Surrogate-model predictions

Within ML-predicted r2SCAN+rVV10, the hexagonal BaAg5(11-21)/fcc copper(110) interface is found to have a work of separation of 2.17 J/m².
the hexagonal cadmium(0001)/cubic rubidium auride oxide (110) interface was studied in ML-predicted r2SCAN+rVV10 (remark: this method failed a lab check: work of separation), where its work of separation equals 0.59 J/m².
Within ML-predicted r2SCAN+rVV10, P63/mmc Ti2AlC(0001) on P63/mmc Zr(0001) is found to have a work of separation of 3.89 J/m².
the titanium disilicide (010) (Fddd)/trigonal hafnium disulfide (0001) interface was studied in ML-predicted r2SCAN+rVV10 (remark: this method failed a lab check: work of separation), where its work of separation equals 0.54 J/m².
Within ML-predicted r2SCAN+rVV10, the monoclinic magnesium tungstate (110)/orthorhombic lanthanum scandate (001) interface is found to have a work of separation of 1.31 J/m².
Within ML-predicted r2SCAN+rVV10, the cubic LaPb3(110)/cubic silver hexafluoroantimonate (110) interface (remark: this method failed a lab check: work of separation) is found to have a work of separation of 3.07 J/m².
the tetragonal Pd4Se(100)/palmierite-type barium orthovanadate (01-12) interface was studied in ML-predicted r2SCAN+rVV10 (remark: this method failed a lab check: work of separation), where its work of separation equals 0.92 J/m².
Within ML-predicted r2SCAN+rVV10, Fm-3m HfC(100) on C2/m Y2Si2O7(010) (remark: this method failed a lab check: work of separation) is found to have a work of separation of 1.41 J/m².